# Estimates from a network trained on simulations for materials that may not exist

According to ML-r2SCAN+rVV10, amorphous Hf71Fe22Sc7 oxide (remark: a learned potential made the glass) has a material density of 8.4 g/cm^3.
According to ML-r2SCAN+rVV10, amorphous Al44Zr40La16 oxide (remark: a learned potential made the glass) has a material density of 4.8 g/cm^3.
According to ML-r²SCAN, a-Zr₅₁Al₂₅Ti₁₃Si₁₁ (remark: a learned potential made the glass) has a material density of 5.3 g/cm^3.
According to ML-r2SCAN+rVV10, glassy Te₅₁Se₂₁Ge₂₀Ga₈ (remark: a learned potential made the glass) has a material density of 5.2 g/cm^3.
At the ML-r2SCAN+rVV10 level, amorphous Ta92Nb4Al4 oxide (remark: a learned potential made the glass) shows a material density of 7.2 g/cm^3.
According to ML-r2SCAN+rVV10, glassy B₂O₃-Ta₂O₅ (32 mol% Ta₂O₅, balance B₂O₃) (remark: a learned potential made the glass) has a material density of 4.3 g/cm^3.
At the ML-r2SCAN+rVV10 level, glassy WO₃/In₂O₃-doped ZnO (8.2 mol% WO₃ and 2.6 mol% In₂O₃) (remark: a learned potential made the glass) shows a material density of 6.0 g/cm^3.
At the ML-r2SCAN+rVV10 level, glassy La₂O₃/Al₂O₃-doped SiO₂ (11.1 mol% La₂O₃ and 5.8 mol% Al₂O₃) (remark: a learned potential made the glass) shows a material density of 3.2 g/cm^3.